Estimates, from a fitted model

compound | ML-estimated Debye θ [K]
Se2Br | 140
La3Cd2P6 | 300
Sr4MgSi2N6 | 410
YSi3Ru | 410
YNi2Bi2Se2O4 | 250
LaSi3 | 410
Mo5P0.7B2.3 | 500
YNi13 | 430